Machine-learning estimates, not calculations

- m-HfO2, Fe replacing a Hf atom beside C on the O site: ML-HSE06 binding energy (positive if they attract) (C_O(-2) + Fe_Hf(-2) → C_O–Fe_Hf(-4)) -1.16 eV
- α-Al2O3, Cu at a site normally held by Al immediately neighbouring Cl on the O sublattice: surrogate HSE06 (remark: shallow levels aren't counted) CBM-referenced depth of ε(+2/+1) 7.83 eV
- wurtzite AlN (space group P63mc), As on N's site next to S on N's site: surrogate HSE06 binding energy when E_F lies at the conduction band's bottom 0.08 eV
- alpha-quartz SiO2, As on Si's site next to interstitial Li: ML-estimated HSE06 binding energy for E_F pinned at the conduction band's bottom 0.74 eV
- Hf0.5Zr0.5O2 in hafnia's polar orthorhombic form, with Hf and Zr in alternate (001) planes, nearest-neighbor pair of interstitial Be and substitutional Ga on the Hf sublattice: surrogate HSE06 (remark: shallow levels aren't counted) location of ε(+1/-1) above the valence band edge 4.54 eV
- 3C-SiC, Ti in interstitial configuration in the +2 charge state: ML-estimated r2SCAN migration barrier 2.48 eV
- α-SnO (space group P4/nmm), substitutional Mo on the Sn site immediately neighbouring a single F interstitial: estimated HSE06 binding energy associated with Mo_Sn(+2) + F_i(-1) → Mo_Sn–F_i(+1) 0.64 eV
- diamond cubic Si (space group Fd-3m), nearest-neighbour configuration of Sc occupying one Si site and the Ga_Si substitutional defect: ML-HSE06 E_B (neutral) 1.21 eV
- β-Si3N4, Cd atom at an interstitial site with charge 0: surrogate r2SCAN kinetic barrier to long-range diffusion 0.11 eV
- wurtzite GaN (space group P63mc), La on Ga's site next to O on N's site: estimated HSE06 binding energy in the neutral charge state 0.56 eV
- GaAs, N incorporated on the As sublattice complexed with an interstitial vanadium atom: ML-estimated DFT-HSE06 binding energy (positive if they attract) (N_As(0) + vanadium_i(0) + e⁻ → N_As–vanadium_i(-1)) 0.59 eV
- β-Ga2O3, P-on-O substitution next to Sn substituting for Ga: ML-HSE06 binding energy (positive if they attract) (between neutral defects) 2.25 eV
- Nb (space group Im-3m), Pd migration by the vacancy mechanism, bcc, on Nb's site, paired with a vacancy of Nb: ML-r2SCAN migration barrier 1.27 eV
- zinc-blende BN, Zr_B substitution beside Re in place of one B atom: surrogate HSE06 (remark: shallow levels aren't counted) +2/+1 level relative to the VBM 2.88 eV
- bixbyite In2O3, Zr_In-Cu_i complex: ML-predicted HSE06 complex binding energy, Zr_In(+1) + Cu_i(+1) → Zr_In–Cu_i(+2) -0.23 eV
- 2H-WS2, Se on S's site next to Zr on W's site: surrogate HSE06 charge-neutral pair binding energy 0.04 eV
- baddeleyite (ZrO2), iron at a zirconium site paired with a N_O substitution: estimated HSE06 (remark: shallow levels aren't counted) ε(+5/+4) referenced to the valence band edge 0.34 eV
- rhombohedral LaAlO3, Ga_La-V_La complex: surrogate HSE06 (remark: shallow levels aren't counted) -3/-5 charge-state transition energy above the VBM 5.05 eV
- quartz-type GeO2, nearest-neighbor pair of a H_i interstitial and a Lu_Ge substitution: ML-estimated HSE06 (remark: shallow levels aren't counted) thermodynamic 0/-2 level above the valence band 5.46 eV
- InGaZnO4 (space group P2/m), 1NN complex of Li substituting for Ga with Si on the In sublattice, an ordered alloy: ML-HSE06 (remark: shallow levels aren't counted) +1/0 ionization level above the VBM 0.56 eV
- Sc2O3, Cl substituting O and migrating via a O vacancy in the +1 charge state, bixbyite: ML-predicted HSE06 migration barrier 3.08 eV